# Surrogate-model predictions for materials that may not exist (not first-principles results)

We ran ML-r2SCAN on tetragonal Ti4Ga2AuN2 in P-4m2 and found that its intrinsic resistivity at 300 K is 43.7 μΩ-cm.

When B2Ir3Ru in Fm-3c is calculated with ML-r2SCAN, the intrinsic resistivity at 300 K is 14.5 μΩ-cm.

We ran ML-r2SCAN on rhombohedral La2B2N in R-3m and found that its intrinsic resistivity at 300 K is 42.8 μΩ-cm.

When orthorhombic AcY3Al4Ni2Rh2 in Cmmm is calculated with ML-r2SCAN, the intrinsic resistivity at 300 K is 45.7 μΩ-cm.

We ran ML-r2SCAN on Y5MgIn6 in Immm and found that its intrinsic resistivity at 300 K is 32.4 μΩ-cm.

When Sc2TiCO2 in P63/mmc is calculated with ML-r2SCAN, the intrinsic resistivity at 300 K is 44.0 μΩ-cm.

We ran ML-r2SCAN on Ti4AlGa6Fe in P-3m1 and found that its intrinsic resistivity at 300 K is 63 μΩ-cm.

We ran ML-PBEsol on tetragonal HfMn2Ga4 in I4/mmm and found that its intrinsic resistivity at 300 K is 45.1 μΩ-cm.